MgCdS₂ (space group R3m, rhombohedral); ML-r2SCAN+rVV10 and r2SCAN; largest shear piezoelectric strain coefficient: 12.0 pC/N
Mg₂TeS (space group P3m1, trigonal); ML-r2SCAN+rVV10 and r2SCAN; largest shear piezoelectric strain coefficient: 15.7 pC/N
potassium nitrate (space group R3c, rhombohedral); ML-r2SCAN; largest shear piezoelectric strain coefficient: 24.8 pC/N
CaMg₃(PtO₃)₄ (space group R32, rhombohedral); ML-r2SCAN; largest shear piezoelectric strain coefficient: 4.1 pC/N
PdP₂MnO₆ (space group R3, rhombohedral); ML-r2SCAN+U and HSE06; largest shear piezoelectric strain coefficient: 8.6 pC/N
Ba₃Al₃NbSi₂O₁₄ (space group P321, trigonal); ML-r2SCAN; largest shear piezoelectric strain coefficient: 10.4 pC/N
CdHfO₂S (space group P4mm, tetragonal); ML-r2SCAN; largest shear piezoelectric strain coefficient: 11.5 pC/N
Ca₆Co(BN₂)₂N₃ (space group P2₁2₁2, orthorhombic); ML-r2SCAN and PBEsol+U; largest shear piezoelectric strain coefficient: 15.3 pC/N
tungsten sulfoselenide (space group R3m, rhombohedral); ML-r2SCAN+rVV10 and r2SCAN; largest shear piezoelectric strain coefficient: 3.8 pC/N
Sr₃Ag₂HfO₉ (space group C2, monoclinic); ML-r2SCAN+U and HSE06; largest shear piezoelectric strain coefficient: 16.6 pC/N
KNiP3O9 (space group P-6c2); ML-r2SCAN; largest shear piezoelectric strain coefficient: 1.12 pC/N
CaCo₂F₈ (space group I422, tetragonal); ML-r2SCAN; largest shear piezoelectric strain coefficient: 1.88 pC/N
LaCoCO (space group P63mc); ML-r2SCAN; largest shear piezoelectric strain coefficient: 20.2 pC/N
BaSr2Al5As2O14F3 (space group P3); ML-r2SCAN; largest shear piezoelectric strain coefficient: 9.5 pC/N
BeAl₂Te₄ (space group I4̄2m, tetragonal); ML-r2SCAN+rVV10 and r2SCAN; largest shear piezoelectric strain coefficient: 2.75 pC/N
Li2SrCl4 (space group I-42d); ML-r2SCAN; largest shear piezoelectric strain coefficient: 18.8 pC/N
Ca4P2S (space group I-42d); ML-r2SCAN; largest shear piezoelectric strain coefficient: 15.1 pC/N
CrIr₂ (space group P6̄m2, hexagonal); ML-r2SCAN; largest shear piezoelectric strain coefficient: 5.8 pC/N
Tm₃FeO₆ (space group Cmc2₁, orthorhombic); ML-r2SCAN+U and HSE06; largest shear piezoelectric strain coefficient: 5.0 pC/N
HgIn₂Te₄ (space group I4̄, tetragonal); ML-r2SCAN+rVV10 and r2SCAN; largest shear piezoelectric strain coefficient: 11.8 pC/N
MnCrAsO6 (space group P42nm); ML-r2SCAN+U and HSE06; largest shear piezoelectric strain coefficient: 0.94 pC/N
LiNbMoO₆ (space group P4̄2₁m, tetragonal); ML-r2SCAN; largest shear piezoelectric strain coefficient: 47 pC/N
VSBr (space group F4̄3m, cubic); ML-r2SCAN; largest shear piezoelectric strain coefficient: 3.8 pC/N